# ML estimates for possibly hypothetical materials (not calculations)

ML-r2SCAN run on Ba₂Ni₄InGa₃ [P4̄m2] finished: interband contribution to ε2 at 5 eV = 4.98
ML-r2SCAN run on In₇ZnSb₂As₂ [I4/mmm] finished: interband contribution to ε2 at 5 eV = 3.91
ML-r2SCAN run on CoZn₃ [Pm3̄m] finished: interband contribution to ε2 at 5 eV = 9.2
ML-r2SCAN run on Ti₂Co₃Ge₂ [R3m] finished: interband contribution to ε2 at 5 eV = 10.7
ML-r2SCAN run on Cu₃S₂ [P4̄2₁m] finished: interband contribution to ε2 at 5 eV = 7.33
ML-r2SCAN run on ScPd₄Zn₅ [P4/mmm] finished: interband contribution to ε2 at 5 eV = 6.50
ML-r2SCAN+rVV10 run on TiTaSe₄ [P2/m] finished: interband contribution to ε2 at 5 eV = 9.7
ML-r2SCAN run on SrPt2Zn3 [P6/mmm] finished: interband contribution to ε2 at 5 eV = 5.04